Approximate values from a learned model (not calculations).

compound  symmetry  functional  result
Sc4ReP  No. 12  ML-r²SCAN  Young's modulus 111 GPa
Cs3GaS3  No. 12  ML-r2SCAN+rVV10  cohesive energy 3.44 eV/atom